Fm-3m Au(100) on P63/mmc InGaO3(0001) by ML-r2SCAN+rVV10 with HSE06 band edges (remark: this method failed a lab check) => electron barrier 0.22 eV